Machine-learning estimates, not calculations

* Im3̄m Cr (110) with a P6̄m2 MoC (112̄0) overlayer: ML-predicted r2SCAN+rVV10 work of separation 4.34 J/m²
* Fm-3m Au(100) on Pm-3m K3OI(100): ML-predicted r2SCAN+rVV10 (remark: this method failed a lab check: work of separation) work of separation 1.12 J/m²
* CoAl (110) on a WB (112) (α-MoB type) substrate: ML-predicted r2SCAN+rVV10 (remark: this method has passed no lab check, and failed one on pairs that react) work of separation 3.95 J/m²
* R3̄c PrAlO₃ (011̄2) with an I4₁/a SrWO₄ (001) overlayer: ML-predicted r2SCAN+rVV10 work of separation 1.31 J/m²
* Fm-3m Cu(100) on R-3m MgAl2Se4(0001): ML-predicted r2SCAN+rVV10 (remark: this method failed a lab check: work of separation) work of separation 0.56 J/m²
* Pm3̄n Nb₃Te (100) with a P4/mmm CuAu (110) overlayer: ML-predicted r2SCAN+rVV10 work of separation 3 J/m²
* Im-3m Fe(110) on P42/nmc ZrO2(001): ML-predicted r2SCAN+rVV10 (remark: this method failed a lab check: work of separation) work of separation 1.78 J/m²
* Pnma K₂SO₄ (001) with a P6̄m2 MoC (101̄1) overlayer: ML-predicted r2SCAN+rVV10 (remark: this method failed a lab check: work of separation) work of separation 0.71 J/m²
* P63/mcm Zr5Ge3(10-10) on Cmmm Ta5B6(010): ML-predicted r2SCAN+rVV10 work of separation 4.62 J/m²
* C2/m Y₂Si₂O₇ (010) with a P4mm PbTiO₃ (100) overlayer: ML-predicted r2SCAN+rVV10 work of separation 1.99 J/m²
* C222₁ Y₃TaO₇ (110) with a Fd3̄m Bi₂Ir₂O₇ (111) overlayer: ML-predicted r2SCAN+rVV10 (remark: this method failed a lab check: work of separation) work of separation 2.09 J/m²
* Fm-3m TbTe(100) on P-421m BaS3(001): ML-predicted r2SCAN+rVV10 (remark: this method failed a lab check: work of separation) work of separation 1.05 J/m²